Note: every value here is a machine-learned estimate of the named method's result; none was calculated or measured. Some random noise has been added.

The table lists the ML-estimated DFT (r2SCAN) interfacial dopant segregation energy for W at an interstitial site at the Si(111) face beneath a layer of Zr (hcp) (remark: an idealized interface) as about -3.6 eV.
Next is B on a host lattice site at the plane of contact between Al and Ge(111) (remark: an idealized interface), where ML-estimated DFT (r2SCAN) puts the segregation energy (negative when the best interface site is more stable than a site inside the semiconductor) at about -0.6 eV.
Our ML-estimated DFT (r2SCAN) estimate of the segregation energy (minimum dopant energy over interface sites minus its energy within the semiconductor) for Zn occupying one Ge site at the boundary between Ge(001) and a film of V3Ir (remark: an idealized interface) is -0.62 eV.
The value we adopt for the ML-estimated DFT (r2SCAN) interface segregation energy of a single B interstitial at the plane of contact between Y3Si5 (AlB2 type with ordered vacancies) and Ge(110) (remark: an idealized interface) is -2.75 eV.
Modelling an extra Ag atom between lattice sites at the interface of Ge(001) with an overlayer of LaSi2 (remark: an idealized interface) with ML-estimated DFT (r2SCAN), one finds that the solute segregation energy (energy with the dopant at its preferred interface site less that with it in the semiconductor) is -2.55 eV.
With exchange and correlation described by ML-estimated DFT (r2SCAN), the energy of segregation (dopant at the optimal interface site minus dopant in the semiconductor) for an interstitial vanadium atom at the boundary between Si(111) and a film of ScNi2Ga (relaxed from COD 1523490) (remark: an idealized interface) is -2.1 eV.
The ML-estimated DFT (r2SCAN) interfacial segregation energy for an extra Hf atom between lattice sites at the Si(001) face beneath a layer of TiAl2 (remark: an idealized interface) is about -2.66 eV.
Evaluating the dopant segregation energy (positive if the dopant prefers the semiconductor interior to every interface site) for Sn at a site normally held by Si in the interfacial region of NiGe/SiGe(001) (remark: an idealized interface) with ML-estimated DFT (r2SCAN) gives -0.2 eV.
For the Al-on-Ge substitution at the plane of contact between Cu (fcc) and Ge(001) (remark: an idealized interface), the bulk-to-interface transfer energy (dopant energy at the best interface site minus that in the semiconductor) expected from ML-estimated DFT (r2SCAN) is -0.8 eV.
For Cl at an interstitial site at the plane of contact between LaZn5 and Ge(001) (remark: an idealized interface), the interface segregation energy (referenced to the dopant inside the semiconductor, negative if the best interface site attracts it) expected from ML-estimated DFT (r2SCAN) is -2.9 eV.
Turning to the S_Si substitutional defect located at the Si(001)/amorphous Lu0.8Ti0.2O1.6 boundary (remark: an idealized interface; a learned potential made the glass), the ML-estimated DFT (r2SCAN) segregation energy amounts to -1.67 eV.
In ML-estimated DFT (r2SCAN), the minimum segregation energy (interface minus semiconductor interior, at the most favourable site) associated with the Ta2Si (CuAl2 type)/Si(001) heterointerface hosting the Sn_Si substitutional defect (remark: an idealized interface) is -0.56 eV.
Using ML-estimated DFT (r2SCAN), we find that the best-site segregation energy (interface minus semiconductor interior) for the Li interstitial at the interface of ErSi (CrB type) on Si(110) (remark: an idealized interface) is 0.0 eV.
